# Estimates from a network trained on simulations for known or invented materials (not calculations)

We ran ML-r2SCAN+U and HSE06 on NiFeSc4O8 [R3m] and found that its hydrostatic d coefficient magnitude is 0.7 pC/N.

We ran ML-DFT (r2SCAN) on Ba3FeO4F [P-43m] and found that its hydrostatic d coefficient magnitude is 0.2 pC/N.

We ran ML-DFT (r2SCAN) on SrSbAsO6 [P312] and found that its hydrostatic d coefficient magnitude is 0.0 pC/N.

When CaMo2Si4O12 [C2] is calculated with ML-r2SCAN+U and HSE06, the hydrostatic d coefficient magnitude is 0.8 pC/N.